1. tetragonal Cs3F7Hg2 [I4/mmm, #139]: ML-r2SCAN meta-GGA εs 11
2. AlTiB2O6 [C2/c]: ML-r2SCAN+U and HSE06 εs 9